Approximate values from a learned model for possibly hypothetical materials:

Within ML-r2SCAN, Mg3Zn2CdP4 in P21/m (remark: without LO-TO splitting) is found to have a highest Γ-point phonon frequency of 353 cm^-1.
Within ML-r²SCAN+U, Ca3 Ge2 Mg1 O40 P8 Sn6 in C2/m (remark: without LO-TO splitting) is found to have a highest Γ-point phonon frequency of 1187 cm^-1.
Within ML-r2SCAN, YNbRh2In2 in Pmn21 (remark: without LO-TO splitting) is found to have a highest Γ-point phonon frequency of 233 cm^-1.
Within ML-r²SCAN+rVV10, RbYS2 in R-3m (remark: without LO-TO splitting) is found to have a highest Γ-point phonon frequency of 286 cm^-1.
C13H16N2O2S in P-1 was studied in ML-r²SCAN+rVV10 (remark: without LO-TO splitting), where its highest Γ-point phonon frequency equals 3212 cm^-1.
Within ML-r2SCAN, B1 N3 O7 P4 in I4/mmm (remark: without LO-TO splitting) is found to have a highest Γ-point phonon frequency of 1466 cm^-1.
Ag1 Cu2 F8 Ge1 in P1̄ was studied in ML-r2SCAN (remark: without LO-TO splitting), where its highest Γ-point phonon frequency equals 599 cm^-1.
Within ML-r²SCAN+rVV10, Ba1 F1 H1 O1 in P2₁/c (remark: without LO-TO splitting) is found to have a highest Γ-point phonon frequency of 3554 cm^-1.
Co2 Mg1 Se4 in Fd3̄m was studied in ML-r2SCAN (remark: without LO-TO splitting), where its highest Γ-point phonon frequency equals 324 cm^-1.
Ba1 Mn1 Sn1 in P4/nmm was studied in ML-r2SCAN (remark: without LO-TO splitting), where its highest Γ-point phonon frequency equals 174 cm^-1.
Within ML-r²SCAN+rVV10, CaTa2F12 in R-3 (remark: without LO-TO splitting) is found to have a highest Γ-point phonon frequency of 715 cm^-1.
Within ML-r2SCAN, ZrV(AsO4)3 in Pnnm (remark: without LO-TO splitting) is found to have a highest Γ-point phonon frequency of 1068 cm^-1.
Within ML-HSE06, AgCdGaS3 in C2221 (remark: without LO-TO splitting) is found to have a highest Γ-point phonon frequency of 368 cm^-1.
CsNa2I3 in Pnma was studied in ML-r²SCAN+rVV10 (remark: without LO-TO splitting), where its highest Γ-point phonon frequency equals 169 cm^-1.
Within ML-r²SCAN+rVV10, ordered InTe₀.₅S₂.₅ in Cm (remark: without LO-TO splitting) is found to have a highest Γ-point phonon frequency of 367 cm^-1.
Br2 Co3 Cr1 F5 O3 Te1 in P1̄ was studied in ML-r²SCAN+U (remark: without LO-TO splitting), where its highest Γ-point phonon frequency equals 859 cm^-1.
Within ML-r2SCAN, Ca2 O6 Pt1 Ru1 in C2/m (remark: without LO-TO splitting) is found to have a highest Γ-point phonon frequency of 695 cm^-1.
Ca2 F2 Mg1 Si1 in P6₃/mmc was studied in ML-r2SCAN (remark: without LO-TO splitting), where its highest Γ-point phonon frequency equals 417 cm^-1.
Fe1 In2 O7 Sb1 in Imma was studied in ML-r²SCAN+U (remark: without LO-TO splitting), where its highest Γ-point phonon frequency equals 790 cm^-1.
H1 Mn1 O10 P3 Rb1 in C2 was studied in ML-r²SCAN+U (remark: without LO-TO splitting), where its highest Γ-point phonon frequency equals 1488 cm^-1.
Al2 Ca1 Li1 Mg1 P1 S8 in I4mm was studied in ML-r²SCAN+rVV10 (remark: without LO-TO splitting), where its highest Γ-point phonon frequency equals 592 cm^-1.
C₆H₁₀CoN₂O₈ in C2/c was studied in ML-r²SCAN+U (remark: without LO-TO splitting), where its highest Γ-point phonon frequency equals 3552 cm^-1.
Within ML-r²SCAN+U+rVV10, Cl1 I3 Ti1 in P4₂/mnm (remark: without LO-TO splitting) is found to have a highest Γ-point phonon frequency of 316 cm^-1.
Ag1 Cs2 I6 Y1 in Fm3̄m was studied in ML-r²SCAN+rVV10 (remark: without LO-TO splitting), where its highest Γ-point phonon frequency equals 171 cm^-1.